Q: What does ML-r2SCAN give for Sc3WAg8 (R3m)?
A: The compression modulus is 106 GPa.

Task: estimate the ML-r2SCAN+rVV10 result for a (010)-oriented surface of orthorhombic lanthanum yttrium sulfide (Cmcm) (from the bulk band edges).
Answer: E_vac − E_VBM 5.4 eV

Q: What does ML-r2SCAN give for a (110)-oriented surface of tetragonal LaPd2Ti4 (P4_2/mnm)?
A: The surface energy σ is 1.5 J m-2.

Q: What does ML-r2SCAN give for tetragonal Cu2Li2Se4Zr (I-42m)?
A: The modulus of rigidity (G) is 16 GPa.

Task: estimate the ML-r2SCAN result for a-HfSiO4 with a crystalline NiRh overlayer, with 2 O/nm² at the interface (remark: a learned potential made the glass; this method failed a lab check).
Answer: eWF 5.4 eV

Task: estimate the ML-r2SCAN+rVV10 result for a (11-20)-oriented surface of hexagonal Cl2CuSb (P6_3).
Answer: surface energy σ 0.2 J m-2

Task: estimate the ML-r2SCAN result for orthorhombic CaGa3Y (Cmcm).
Answer: intraband plasma frequency 3.2 eV

Task: estimate the ML-r2SCAN+rVV10 result for P6_3/mmc La (0001)/C2/c Ta2O5 (100) (remark: this method failed a lab check).
Answer: W_sep 2.2 J m-2

Q: What does ML-r2SCAN+rVV10 give for amorphous P46Se40S14 (remark: a learned potential made the glass)?
A: The gravimetric density is 3.3 g/cc.

Q: What does ML-r2SCAN give for monoclinic DyLaS6Se3Tm4 (P2_1/c)?
A: The effective hole mass is 0.7 m₀.

Q: What does ML-r2SCAN give for a (100)-oriented surface of cubic B6Fe20Nb3 (Fm-3m)?
A: The work function φ is 4.3 eV.

Task: estimate the ML-r2SCAN+rVV10 with HSE06 band edges result for 1L TiS3 in contact with ZrC (100) (remark: this method failed a lab check).
Answer: electron injection barrier 0.2 eV

Task: estimate the ML-r2SCAN+rVV10 result for P-3m1 CaMg2N2 (0001)/Fddd Sc2Se3 (001) (remark: this method failed a lab check).
Answer: W_sep 1.0 J m-2

Q: What does ML-r2SCAN+rVV10 give for Nb(110) on Ta2Si(112) (CuAl2 structure) (remark: this method failed a lab check)?
A: The W_sep is 4.3 J m-2.

Task: estimate the ML-r2SCAN result for tetragonal BiLiS4Si (P4/nnc).
Answer: electron effective mass m* 0.4 m₀

Q: What does ML-r2SCAN+rVV10 give for amorphous Si69Co18Al13 oxynitride with 37% N (remark: a learned potential made the glass)?
A: The gravimetric density is 3.1 g/cc.

Q: What does an ML model of a dielectric-dependent hybrid + spin-orbit coupling give for Ba0.5Pb0.5Hf0.75Sn0.25O3/BiAl0.25Sc0.75O3 on a (001) BiInO3 substrate (remark: this method failed a lab check)?
A: The conduction band step from the first layer to the second layer is -0.9 eV.

Q: What does ML-HSE06 give for trigonal beryllium selenate (P3_121)?
A: The optical dielectric constant is 2.7.

Q: What does ML-r2SCAN give for Ba6Sr4La5Nb3V2O30 (P21/c)?
A: The predicted band gap is 2.6 eV.

Task: estimate the ML-r2SCAN result for monoclinic F3NY2 (C2/m).
Answer: ε_s 13

Q: What does ML-HSE06 give for an Ag antisite on the La site in hexagonal AgLa3S7Zn (P6_3) (remark: further charges may be stable)?
A: The ε(-1/0) − E_v is 0.3 eV.

Q: What does ML-r2SCAN give for tetragonal Al9GaPd2 (P4/mmm)?
A: The compression modulus is 107 GPa.

Q: What does ML-r2SCAN+rVV10 with HSE06 band edges give for Cmc21 Si2N2O(110) on F-43m VMoSb(110)?
A: The valence band step from the substrate to the film is -2.3 eV.

Task: estimate the ML-r2SCAN with HSE06 band edges result for a Si-for-As substitution in monoclinic As2IrRhTi2 (Pm) (remark: further charges may be stable).
Answer: ε(-1/0) − E_v 0.0 eV